Machine-learning estimates, not calculations

{"formula": "wurtzite ZnO", "case": "V_O-Mn_i pair", "xc": "surrogate HSE06", "energy released by the reaction v_O(+2) + Mn_i(+1) → v_O–Mn_i(+3) [eV]": -0.07}
{"formula": "α-Al2O3", "case": "Ga_Al substitutional defect as a nearest neighbour of a single B atom replacing Al", "xc": "estimated HSE06", "equilibrium binding energy at the valence band's top [eV]": -0.04}